Surrogate-model predictions

formula & functional & remark & result \\
\hline
magnesium(0001) in contact with Zr-terminated zirconium diboride (0001) (aluminium diboride type) & ML-predicted r²SCAN+rVV10 & this method has passed no lab check, and failed one on pairs that react & interfacial cleavage energy 2.39 J/m2 \\
film of cubic hafnium dodecaboride (110) on hexagonal LaGa$_2$(10$\bar{1}$2) & ML-predicted r²SCAN+rVV10 & - & work of separation (WoS) 3.02 J/m2 \\
film of cubic LaCd(100) on cubic copper(111) & ML-predicted r²SCAN+rVV10 & - & work of separation (WoS) 2.56 J/m2 \\
Pm-3m CoGa(110) on P63mc CdSe(11-20) & ML-predicted r²SCAN+rVV10 & this method failed a lab check: work of separation & work of separation (WoS) 1.02 J/m2 \\
film of hexagonal niobium digermanide (10$\bar{1}$0) on cubic nickel disilicide (111) & ML-predicted r²SCAN+rVV10 & - & work of separation (WoS) 2.38 J/m2 \\
Fm-3m Th(111) on F-43m InAs(100) & ML-predicted r²SCAN+rVV10 & this method failed a lab check: work of separation & work of separation (WoS) 2.36 J/m2 \\
film of cubic VIr$_3$(110) on trigonal silver subfluoride (10$\bar{1}$0) & ML-predicted r²SCAN+rVV10 & - & work of separation (WoS) 2.52 J/m2 \\
film of rhombohedral KErTe$_2$(10$\bar{1}$4) on orthorhombic yttrium scandate (100) & ML-predicted r²SCAN+rVV10 & - & work of separation (WoS) 0.88 J/m2 \\
film of cubic thorium monotelluride (110) on tetragonal barium titanate (100) & ML-predicted r²SCAN+rVV10 & this method failed a lab check: work of separation & work of separation (WoS) 2.49 J/m2 \\
P6/mmm YCu5(10-10) on I-42d AgGaS2(110) & ML-predicted r²SCAN+rVV10 & this method failed a lab check: work of separation & work of separation (WoS) 2.4 J/m2 \\
I4/mmm Mn2Au(001) on P63/mmc Tm(10-11) & ML-predicted r²SCAN+rVV10 & - & work of separation (WoS) 3.02 J/m2 \\
film of tetragonal cobalt distannide (100) on hexagonal technetium(10$\bar{1}$0) & ML-predicted r²SCAN+rVV10 & - & work of separation (WoS) 2.81 J/m2 \\
film of tetragonal AlGaAs$_2$(100) [zincblende (110)] on orthorhombic yttrium scandate (100) & ML-predicted r²SCAN+rVV10 & - & work of separation (WoS) 1.91 J/m2 \\
Pm-3m NdHg(100) on Pm-3m TbHg(110) & ML-predicted r²SCAN+rVV10 & - & work of separation (WoS) 2.3 J/m2 \\
ruthenium aluminide (110) in contact with tungsten trioxide (001) (monoclinic tungsten trioxide type) & ML-predicted r²SCAN+rVV10 & this method failed a lab check: a work of adhesion's change between two substrates & interfacial cleavage energy 1.13 J/m2 \\
Fddd Sc2S3(001) on Immm K2PtS2(001) & ML-predicted r²SCAN+rVV10 & - & work of separation (WoS) 0.52 J/m2 \\
film of orthorhombic dinickel silicide (001) on cubic Co$_2$MnSn(110) & ML-predicted r²SCAN+rVV10 & - & work of separation (WoS) 3.54 J/m2 \\
rhodium(111) in contact with nickel disilicide (110) (fluorite type) & ML-predicted r²SCAN+rVV10 & this method has passed no lab check, and failed one on pairs that react & interfacial cleavage energy 4.55 J/m2 \\
film of rhombohedral nickel chloride (0001) on trigonal Mg$_4$Ta$_2$O$_9$(0001) & ML-predicted r²SCAN+rVV10 & - & work of separation (WoS) 0.39 J/m2 \\
film of tetragonal tantalum arsenide (001) on tetragonal V$_3$S(110) & ML-predicted r²SCAN+rVV10 & - & work of separation (WoS) 4.16 J/m2 \\
film of cubic Mo$_3$Ga(100) on cubic beryllium selenide (100) & ML-predicted r²SCAN+rVV10 & this method failed a lab check: work of separation & work of separation (WoS) 2.3 J/m2 \\
film of monoclinic tantalum oxynitride (100) on orthorhombic iron diphosphide (010) & ML-predicted r²SCAN+rVV10 & - & work of separation (WoS) 2.26 J/m2 \\
film of tetragonal Nb$_5$Se$_4$(100) on cubic LaMg$_2$(110) & ML-predicted r²SCAN+rVV10 & - & work of separation (WoS) 1.12 J/m2 \\
film of hexagonal tantalum digermanide (10$\bar{1}$0) on cubic tantalum(110) & ML-predicted r²SCAN+rVV10 & - & work of separation (WoS) 4.07 J/m2 \\